Machine-learning estimates, not calculations

| formula | symmetry | system | method | result |
|---|---|---|---|---|
| tetragonal SrTiO3 | - | Y at a site normally held by Ti paired with the Cu_Ti substitutional defect at nearest-neighbour distance | estimated HSE06 | complex binding energy with E_F at mid-gap -0.1 eV |
| diamond | - | N_C-Be_i pair | ML-predicted HSE06 | energy lowering upon pairing, N_C(+1) + Be_i(+1) → N_C–Be_i(+2) -0.8 eV |
| zinc-blende GaAs | - | Al-on-Ga substitution in the first coordination shell of S substituting for As | estimated HSE06 | binding energy for all-neutral constituents 0.07 eV |
| wurtzite GaN | P63mc | one H atom in an interstitial position with an extra Fe atom between lattice sites as its nearest neighbour | ML-HSE06 | binding energy (positive if they attract) (Fermi level at the conduction band's bottom) 0.89 eV |
| 3C-SiC | - | Fe on the Si sublattice immediately neighbouring interstitial Cr | ML-HSE06 | pair binding energy at total charge 0 1.01 eV |
| HfZrO4 | Pc | nearest-neighbor pair of interstitial Fe and As replacing an O atom, an ordered alloy | ML-predicted HSE06 | binding energy (positive if they attract) (As_O(-1) + Fe_i(+1) → As_O–Fe_i(0)) 0.74 eV |
| C-type Y2O3 | - | yttrium vacancy next to an extra, interstitial chlorine atom | ML-estimated HSE06 | energy gain upon v_Y(0) + Cl_i(0) → v_Y–Cl_i(0) 2.98 eV |
| baddeleyite-type HfO2 | - | N_O-Si_O pair | ML-HSE06 | binding energy associated with N_O(-1) + Si_O(+6) → N_O–Si_O(+5) 3.02 eV |